Surrogate-model predictions

formula  functional  remark  result
Hf$_2$Te (100) covered by Pt$_2$Si$_3$ (0001)  ML-estimated r2SCAN+rVV10  -  work of interfacial separation 2.45 J m⁻²
TaNi$_2$ (112) covered by SrSn (111)  ML-estimated r2SCAN+rVV10  -  work of interfacial separation 2.31 J m⁻²
Fe(110) on KCl(110) (rock salt structure)  ML-estimated r2SCAN+rVV10  this method failed a lab check: a work of adhesion's change between two substrates  work of separation (WoS) 0.63 J m⁻²
AlNbO$_4$ (001) covered by Bi$_2$Se$_3$ (0001)  ML-estimated r2SCAN+rVV10  -  work of interfacial separation 0.22 J m⁻²
LiBr (110) covered by YGe$_3$ (001)  ML-estimated r2SCAN+rVV10  this method failed a lab check: work of separation  work of interfacial separation 0.5 J m⁻²
CuAlTe$_2$ (110) covered by NiAs (10$\bar{1}$1)  ML-estimated r2SCAN+rVV10  this method failed a lab check: work of separation  work of interfacial separation 1.14 J m⁻²
Im-3m Fe(100) on Pm-3m NdHg(110)  ML-estimated r2SCAN+rVV10  -  work of interfacial separation 2.71 J m⁻²
tetragonal ZrO$_2$ (100) covered by Ni$_3$Se$_2$ (11$\bar{2}$0)  ML-estimated r2SCAN+rVV10  this method failed a lab check: work of separation  work of interfacial separation 1.6 J m⁻²
Na$_2$PtO$_2$ (010) covered by Pt (100)  ML-estimated r2SCAN+rVV10  this method failed a lab check: work of separation  work of interfacial separation 1.71 J m⁻²
Fm-3m YP(100) on I-42d CuInS2(110)  ML-estimated r2SCAN+rVV10  this method failed a lab check: work of separation  work of interfacial separation 0.69 J m⁻²
ZnSiO$_3$ (110) covered by PtTe (0001)  ML-estimated r2SCAN+rVV10  this method failed a lab check: work of separation  work of interfacial separation 0.38 J m⁻²
interface between Pb (111) and ilmenite-structured MgTiO$_3$ (10$\bar{1}$4)  ML-estimated r2SCAN+rVV10  this method failed a lab check: a work of adhesion's change between two substrates  work of separation (WoS) 0.46 J m⁻²
Sc$_3$InN (100) covered by WB (112)  ML-estimated r2SCAN+rVV10  -  work of interfacial separation 4.16 J m⁻²
cubic HfO$_2$ (111) covered by TmIn$_3$ (100)  ML-estimated r2SCAN+rVV10  this method failed a lab check: work of separation  work of interfacial separation 1.16 J m⁻²
MgSe (100) covered by LaRu$_2$ (111)  ML-estimated r2SCAN+rVV10  this method failed a lab check: work of separation  work of interfacial separation 1.25 J m⁻²
Pm-3m VRh3(100) on Fm-3m Be2C(111)  ML-estimated r2SCAN+rVV10  this method failed a lab check: work of separation  work of interfacial separation 2.99 J m⁻²
SrMg$_2$N$_2$ (10$\bar{1}$1) covered by TiO$_2$ (100) (P4$_2$/mnm)  ML-estimated r2SCAN+rVV10  -  work of interfacial separation 0.9 J m⁻²
AlB2-type YSi$_2$ (11$\bar{2}$0) covered by Ir$_2$Si (001)  ML-estimated r2SCAN+rVV10  -  work of interfacial separation 3.42 J m⁻²
Fd-3m Ge(110) on C2/m Al2O3(100)  ML-estimated r2SCAN+rVV10  -  work of interfacial separation 0.31 J m⁻²
Sb (01$\bar{1}$5) covered by Ta (110)  ML-estimated r2SCAN+rVV10  -  work of interfacial separation 2.63 J m⁻²
Nb$_3$Se$_4$ (10$\bar{1}$0) covered by HgIn (01$\bar{1}$2)  ML-estimated r2SCAN+rVV10  -  work of interfacial separation 1.21 J m⁻²
Sb (0001) covered by Cu$_3$Sn (100)  ML-estimated r2SCAN+rVV10  -  work of interfacial separation 0.93 J m⁻²
CuAu(101) on PtSi(111) (MnP structure)  ML-estimated r2SCAN+rVV10  this method has passed no lab check, and failed one on pairs that react  work of separation (WoS) 2.26 J m⁻²
MgO (100) covered by rhombohedral CuAlO$_2$ (01$\bar{1}$2)  ML-estimated r2SCAN+rVV10  -  work of interfacial separation 1.74 J m⁻²